To the reader: each result here is what a machine-learned model estimates the named functional would give, not a calculation or measurement. Some random noise has been added.

For the association energy for neutral defects (isolated defects minus complex) of a F dopant on an O site neighboring interstitial Cl (F_O–Clᵢ) in anatase titanium(IV) oxide (I4₁/amd, tetragonal), estimated HSE06 yields 3.05 eV.
The estimated HSE06 value of the pairing energy (energy released on pairing) for neutral defects for Na on Ge's site next to interstitial Zr in zinc-blende SiGe (F-43m, an ordered alloy) is 3.10 eV.
System: silver in an interstitial position complexed with hydrogen in an interstitial position (Ag_i–H_i) in tetragonal strontium titanium trioxide (I4/mcm, tetragonal); functional: estimated HSE06; E_bind (neutral pair from neutral constituents, positive = bound): 0.6 eV.
Next is the interface between Co(0001) and WSi₂(001) containing 0.50 ML of chlorine (remark: this method has passed no lab check, and failed one on pairs that react), where estimated r2SCAN+rVV10 puts the interfacial work of separation (both surfaces relaxed, impurity retained by the one that binds it more strongly) at 0.8 J/m2.
Our estimated HSE06 estimate of the pair binding energy (energy released on pairing) for neutral defects for the Ca-Se pair (Ca_La–Se_O) in rhombohedral LaAlO3 (R-3c, rhombohedral) is about 1.35 eV.
Next is the interface between Pd(001) and B-terminated Mo₂B(001) containing a sheet density of 9.8e14 sulfur atoms per cm² (remark: not checked against measurements), where estimated r²SCAN puts the relaxed film-substrate work of separation at 0.9 J/m2.
If estimated r²SCAN is used for the selenium-on-Si substitution at the boundary between Si(111) and a film of Ni₃Ge (remark: an idealized interface), the resulting interfacial dopant segregation energy is -1.55 eV.
The segregation energy (best interface site versus semiconductor bulk, negative values favour pile-up) for the ZrB₁₂ (relaxed from COD 8100741)/Si(110) interface with tin at a site normally held by Si (remark: an idealized interface), according to estimated r²SCAN, is about 0.14 eV.
